1. PtCoO2(01-12) (R-3m)/Cs2ZrCl6(111) (Fm-3m) Schottky contact: ML-r²SCAN+rVV10 with HSE06 band edges (remark: this method failed a lab check) electron barrier 1.50 eV
2. TbZn(110) (Pm-3m)/Rh2O3(001) (Pbcn) Schottky contact: ML-r²SCAN+rVV10 with HSE06 band edges (remark: this method failed a lab check; 4f levels left out) electron barrier 0.89 eV
3. Mg(10-11) (P63/mmc)/Ca3VN3(001) (Cmcm) Schottky contact: ML-r²SCAN+rVV10 with HSE06 band edges (remark: this method failed a lab check) electron barrier 0.42 eV
4. Pm-3m MgAg(100) on I23 Bi12SiO20(100), fit 3: ML-r²SCAN+rVV10 with HSE06 band edges (remark: this method failed a lab check) electron barrier 0.35 eV
5. Fd-3m TiW(100) [bcc (100)] on Fd-3m ZnAl2S4(100): ML-r²SCAN+rVV10 with HSE06 band edges (remark: this method failed a lab check) electron barrier 0.91 eV
6. Co(10-11) (P63/mmc)/CaPtF6(01-12) (R-3) Schottky contact: ML-r²SCAN+rVV10 with HSE06 band edges (remark: this method failed a lab check) electron barrier 1.30 eV
7. Ta(110) (Im-3m)/RbErS2(10-14) (R-3m) Schottky contact: ML-r²SCAN+rVV10 with HSE06 band edges (remark: this method failed a lab check; 4f levels left out) electron barrier 0.33 eV
8. LaBi(100) (Fm-3m)/CdF2(111) (Fm-3m) Schottky contact: ML-r²SCAN+rVV10 with HSE06 band edges (remark: this method failed a lab check) electron barrier 0.12 eV